A fitted model's guesses for known or invented materials (not calculations):

[ML-r²SCAN+rVV10] Ta2O4(CO3) (P21/c): CBM effective mass = 0.96 m₀
[ML-r²SCAN+U] TeVO(AsO4) (P21/m): compression modulus = 58 GPa
[ML-r²SCAN+rVV10] bilayer TaAs2 (remark: this method failed a lab check): interlayer separation energy = 0.429 J/m²
[ML-HSE06 + SOC] HgMgS (18.75% Hg)–Al0.1875Ga0.8125P0.875Sb0.125 heterointerface, pseudomorphic on GaP(001) (remark: this method failed a lab check): VBO (first layer − the second layer) = -1.73 eV
[ML-r2SCAN meta-GGA] Ba3Sr2Cu (P-3m1): ħω_p = 1.73 eV
[ML-r2SCAN meta-GGA] Fe2WAl (Fm-3m): ħω_p = 3.89 eV
[ML-r2SCAN meta-GGA] ErWO2 (Pnma), neutral vacancy on the oxygen sublattice (VO), O-rich: energy of formation = 5.72 eV
[ML-r²SCAN+rVV10] Pm-3m CsCl(110) on Pm-3m CsPbF3(100) (remark: this method failed a lab check): work of interfacial separation = 0.38 J/m²
[ML-HSE06 + SOC] InAsP (68.75% P)–InGaAs (25% In) heterointerface, pseudomorphic on InAs(001) (remark: this method failed a lab check): CBO (second layer − the first layer) = -0.21 eV
[an ML model of a dielectric-dependent hybrid + SOC] BaHf0.75Ti0.25O3/SrHfO3 on Ca0.5Pb0.5Zr0.5Ge0.5O3(001) (remark: this method failed a lab check): VBO (first layer − the second layer) = 0.22 eV
[ML-r2SCAN meta-GGA] Li2NaAuO2 (100) surface (Fmmm): IP = 3.76 eV
[ML-r²SCAN with HSE06's shift] non-crystalline Sc0.5Si0.37Na0.13Ox (remark: a learned potential made the glass; this method failed a lab check): estimated E_Tauc = 5.89 eV
[ML-r2SCAN meta-GGA] Cr3Mn3AlB14 (11-20) surface (R3m): surface energy σ = 2.55 J/m²
[ML-r2SCAN meta-GGA] V2O5 (C2/c): formation enthalpy = -2.46 eV/atom
[ML-r2SCAN meta-GGA] H2Pd6P3 (31-40) surface (P-62m): surface energy σ = 0.68 J/m²
[ML-r²SCAN+U] RbMnCl2F (P-1): estimated band gap = 4.56 eV
[ML-r2SCAN meta-GGA] SrZrV2Se8 (001) surface (C2/m), from the bulk band edges: IP = 4.26 eV
[ML-r²SCAN+rVV10] GeN2Cl·H2N (P21): modulus of rigidity (G) = 12.7 GPa
[ML-r²SCAN with HSE06's shift] non-crystalline Ta–Ge–As–Se (15 at.% Ta, 6 at.% Ge, 34 at.% As and 45 at.% Se) (remark: a learned potential made the glass; this method failed a lab check): estimated E_Tauc = 1.42 eV
[ML-r2SCAN meta-GGA] ordered Ca0.8Ba0.2 (P1): modulus of rigidity (G) = 6.8 GPa
[ML-RPBE] YHfZr2P4 (01-18) surface (R3m): *OH adsorption energy ΔE from RPBE = -1.13 eV
[ML-r2SCAN meta-GGA] K2GaH5 (P4/mmm): estimated band gap = 2.26 eV
[ML-r2SCAN meta-GGA] AmAl2VSnO9 (P-1), at 300 K: isotopically pure lattice thermal conductivity = 5.2 W/m-K
[ML-r2SCAN meta-GGA] YPd2Zn4 (P42/mnm), (100) surface: vacuum work function = 3.33 eV